Ca4CoAs in I4mm
functional: ML-r²SCAN+rVV10
ΔHf: -0.43 eV atom⁻¹

HfNb in Cmcm
functional: ML-r²SCAN
average linear thermal expansion coefficient at room temperature: 7.2 10⁻⁶/K

Sc2Zn3Cu9Si4 in P-3m1
functional: ML-r²SCAN
rigidity modulus: 58 GPa

ScAg4 on an InP(001) substrate
functional: ML-r²SCAN with HSE06 band edges
remark: this method failed a lab check
electron barrier height: 0.10 eV

Ir5Sb9O30 in C2
functional: ML-r²SCANh
static dielectric constant ε0: 12.0

KGeAs in P6_3/mmc
functional: ML-r²SCAN
electronic contribution to the dielectric constant from r2SCAN: 9.7

RaLa2O4 in Fd-3m
functional: ML-HSE
estimated energy gap: 4.47 eV

Ga2AsP with an amorphous La0.8Hf0.2O1.6 overlayer
functional: ML-r²SCAN with hybrid band edges
remark: a learned potential made the glass; this method failed a lab check
conduction band offset (La0.8Hf0.2O1.6 relative to Ga2AsP): 1.61 eV

Ag2LiSiBrSe3 in Cm, Br vacancy
functional: ML-r²SCAN+rVV10 with HSE06 band edges
remark: further charges may be stable
(0/1-) CTL above the VBM: 1.34 eV

MgBeSn2P4 in I-4, O on P's site
functional: ML-HSE
remark: further charges may be stable
(0/1-) CTL above the VBM: 0.90 eV

BaSiF6 in R-3m, O-for-F substitution
functional: ML-r²SCAN with HSE06 band edges
remark: further charges may be stable
(0/1-) CTL above the VBM: 4.39 eV

P63mc CdS(11-20) on F-43m InSb(110)
functional: ML-r²SCAN+rVV10 with HSE06 band edges
valence band lineup (CdS measured from InSb): -1.67 eV